Surrogate-model predictions

1. beta-carborundum, pair made of O at an interstitial site and substitutional Ge on the C site (Oᵢ–Ge_C): ML-predicted HSE06 binding energy (positive if they attract) (Fermi level at mid-gap) -0.08 eV
2. baddeleyite-type hafnium(IV) oxide, pair made of the Hf vacancy and substitutional As on the Hf site (V_Hf–As_Hf): ML-HSE06 binding energy (positive if they attract) (As_Hf(+1) + v_Hf(-1) → As_Hf–v_Hf(0)) 0.93 eV
3. hexagonal gallium mononitride, pair made of a Ga self-interstitial and Be at an interstitial site (Gaᵢ–Beᵢ): ML-estimated HSE06 binding energy (positive if they attract) (between neutral defects) 0.7 eV
4. monoclinic gallium sesquioxide, pair made of K at an interstitial site and substitutional In on the Ga site (Kᵢ–In_Ga): surrogate HSE06 binding energy (positive if they attract) (Fermi level at mid-gap) 0.06 eV
5. theta-Al2O3 (C2/m), F on O's site next to Na on Al's site: ML-estimated HSE06 binding energy (positive if they attract) (between neutral defects) 6.66 eV